Estimated by a model fitted to DFT

Formula, Symmetry, System, Theory, Migration barrier [eV]
3C-CSi, F-43m, "vacancy-mediated Na diffusion on the C sublattice, singly positive", ML-estimated DFT (r2SCAN), 4.82